Machine-learning estimates for real and hypothetical materials:

When the (010) surface of Sc2GaMoPt9 (P21/m) is calculated with ML-RPBE, the adsorption energy of N by RPBE is 0.29 eV.

When a (11-28)-oriented surface of VTaSe2S2 (P-6m2) is calculated with ML-RPBE, the adsorption energy of H by RPBE is -0.43 eV.

When a (20-25)-oriented surface of Y3RhPtIn3Ge (R-3m) is calculated with ML-r²SCAN, the adsorption energy of H by r2SCAN is -0.68 eV.

We ran ML-RPBE on a (0 0 1)-oriented surface of Pt5Si2 (platinum silicide) (I4/m) and found that its adsorption energy of H by RPBE is -0.25 eV.

We ran ML-RPBE on a (1 1 0)-oriented surface of Zn2Co3O8 (zinc cobalt oxide) (P4332) and found that its adsorption energy of O by RPBE is 2.69 eV.

We ran an ML model of the study of adsorption in HSE06 (starting from r2SCAN's structures) on a (0 1 1)-oriented surface of Tm2TeAs (P21/m) and found that its adsorption energy of H by HSE06 is -0.60 eV.

When the (01-11) surface of TiNb4PtC4 (P3m1) is calculated with ML-RPBE, the adsorption energy of Cl by RPBE is -1.71 eV.

When a (3 1 0)-oriented surface of CuAl intermetallic (I41/amd) is calculated with ML-RPBE, the adsorption energy of CO by RPBE is -0.43 eV.

When the (021) surface of V15CuC8 (Cm) is calculated with an ML model of the study of adsorption in HSE06+D4 (starting from r2SCAN's structures), the adsorption energy of CO by HSE06+D4 is -3.29 eV.

When a (1 0 0)-oriented surface of La2O3 (lanthanum oxide) (Pnma) is calculated with an ML model of the study of adsorption in HSE06+D4 (starting from r2SCAN's structures), the adsorption energy of CO by HSE06+D4 is -0.51 eV.

When a (1 0 3)-oriented surface of ScNbRh2 intermetallic (P4/mmm) is calculated with an ML model of the study of adsorption in HSE06 (starting from r2SCAN's structures), the adsorption energy of O by HSE06 is -2.51 eV.

We ran an ML model of the study of adsorption in HSE06 (starting from r2SCAN's structures) on a (0 0 1)-oriented surface of Sm3Y2Pt2Pb intermetallic (P4222) and found that its adsorption energy of S by HSE06 is -3.47 eV.